compound & method & remark & W_sep (unrelaxed) [J/m2] \\
\hline
Ba3Sr/HfSiO4 interface & ML-r2SCAN meta-GGA & a learned potential made the glass & 2.65 \\
crystalline IrPd/HfO2 interface, interfacial oxygen 7 nm⁻² & ML-r2SCAN meta-GGA & a learned potential made the glass & 1.80 \\
Y3Mo on amorphous HfO2 & ML-r2SCAN meta-GGA & a learned potential made the glass & 3.56 \\
TiN on amorphous ZrO2 & ML-r2SCAN meta-GGA & a learned potential made the glass & 2.34 \\
largely disordered Pt3Zr/HfSiO4 interface & ML-r2SCAN meta-GGA & a learned potential made the glass & 2.19 \\
Au3Ag/Al2O3 interface & ML-r2SCAN meta-GGA & a learned potential made the glass & 0.59 \\
AlIn on amorphous Al2O3 & ML-r2SCAN meta-GGA & a learned potential made the glass & 1.02 \\
crystalline Ti3AlN4 on amorphous Al2O3 with 7 O/nm² between them & ML-r2SCAN meta-GGA & a learned potential made the glass & 4.42 \\
crystalline SnN on amorphous HfO2 with 2 O/nm² between them & ML-r2SCAN meta-GGA & a learned potential made the glass & 2.34 \\
crystalline Nb3ScC4 on amorphous Al2O3 with 2 O/nm² between them & ML-r2SCAN meta-GGA & a learned potential made the glass & 3.01 \\
largely disordered ReLa/ZrO2 interface, interfacial oxygen 4.5 nm⁻² & ML-r2SCAN meta-GGA & a learned potential made the glass & 3.90 \\
crystalline Re3Zn/ZrO2 interface, interfacial oxygen 2 nm⁻² & ML-r2SCAN meta-GGA & a learned potential made the glass & 2.11 \\
crystalline Re3W/HfO2 interface & ML-r2SCAN meta-GGA & a learned potential made the glass & 2.43 \\
crystalline Ta3TiN4/HfO2 interface & ML-r2SCAN meta-GGA & a learned potential made the glass & 1.28 \\
AlHf on amorphous ZrO2 with 4.5 O/nm² between them & ML-r2SCAN meta-GGA & a learned potential made the glass & 3.51 \\
crystalline Pd3Ir/ZrO2 interface, interfacial oxygen 7 nm⁻² & ML-r2SCAN meta-GGA & a learned potential made the glass & 1.88 \\
SbY/HfO2 interface, interfacial oxygen 4.5 nm⁻² & ML-r2SCAN meta-GGA & a learned potential made the glass & 3.31 \\
IrIn on amorphous ZrO2 & ML-r2SCAN meta-GGA & a learned potential made the glass & 0.76 \\
crystalline Ir3Ni/Al2O3 interface & ML-r2SCAN meta-GGA & a learned potential made the glass & 1.26 \\
Ta3Co on amorphous SiO2 & ML-r2SCAN meta-GGA & a learned potential made the glass & 2.27 \\
Ti3Bi/ZrO2 interface & ML-r2SCAN meta-GGA & a learned potential made the glass & 2.30 \\
crystalline HfZrN2/HfO2 interface, interfacial oxygen 4.5 nm⁻² & ML-r2SCAN meta-GGA & a learned potential made the glass & 4.87 \\
largely disordered NiY/ZrO2 interface & ML-r2SCAN meta-GGA & a learned potential made the glass & 4.44 \\
V3Y/ZrO2 interface & ML-r2SCAN meta-GGA & a learned potential made the glass & 4.02 \\
Ni3Be/HfSiO4 interface, interfacial oxygen 4.5 nm⁻² & ML-r2SCAN meta-GGA & a learned potential made the glass & 1.93 \\
Os3Sb/Al2O3 interface & ML-r2SCAN meta-GGA & a learned potential made the glass & 0.28 \\
Mg3La/ZrO2 interface, interfacial oxygen 4.5 nm⁻² & ML-r2SCAN meta-GGA & a learned potential made the glass & 3.54 \\
crystalline Zr3MoN4 on amorphous SiO2 & ML-r2SCAN meta-GGA & a learned potential made the glass & 1.33 \\
Mo3Cr/SiO2 interface & ML-r2SCAN meta-GGA & a learned potential made the glass & 1.80 \\
Ta3Mo/Al2O3 interface & ML-r2SCAN meta-GGA & a learned potential made the glass & 2.92 \\
Be3Co/SiO2 interface & ML-r2SCAN meta-GGA & a learned potential made the glass & 2.03 \\
crystalline AlOs/HfO2 interface, interfacial oxygen 2 nm⁻² & ML-r2SCAN meta-GGA & a learned potential made the glass & 2.91 \\